Estimates, from a fitted model

For each compound: ML-estimated band gap [eV]; ML-estimated highest optical phonon frequency [cm⁻¹]; ML-estimated Debye temperature [K]
Sr3Te2S [P-3m1]: 3.55 200 233
Ba2As0.71Bi1.29Se5: 1.03 230 188
SrCeCuS3 [Pnma]: 1.88 310 284
Li2Ca3Zn2N4: 2.18 670 514
SrCdSiSe4: 2.91 430 212
KSrP0.5Sb0.5S4: 2.88 530 223
Al0.05Cd0.95Sb0.1Te0.9: 1.32 240 164
Na2P4Se11: 2.13 450 156